Values estimated by a neural network for real and hypothetical materials (not calculations)

Ge6H5O3PSn in Cc / ML-HSE06 / predicted bandgap 2.36 eV
Y2Lu2GaN5 in C2/c, V_Ga migration, ion charge: 3, path: the easiest / ML-HSE06 on a learned potential's paths / migration energy ΔEm 2.79 eV
β-Ga1.75Al0.25O3/β-In0.5Al0.5GaO3 interface grown on β-Al1.25Ga0.75O3(010) / an ML model of a dielectric-dependent hybrid with spin–orbit coupling (remark: this method failed a lab check) / conduction-band offset (β-Al0.5In0.5GaO3 minus β-Al0.25Ga1.75O3) -0.47 eV
Li3As11 in R3 / ML-HSE06 / predicted bandgap 1.68 eV
Bi2CoRuO8 in Cmmm / ML-r²SCAN+U / formation energy -1.10 eV atom⁻¹
FeH2S4O14 in P42 / ML-r²SCAN+rVV10 (remark: without LO-TO splitting) / maximum zone-center phonon frequency (no LO-TO splitting) 3005 cm⁻¹
Y6N7 in Cm / ML-PBEsol / predicted bandgap 0.07 eV
Cd2Ga4SiP4S4 in P-4, (100) face / ML-r²SCAN+rVV10 / E_vac − E_VBM 5.91 eV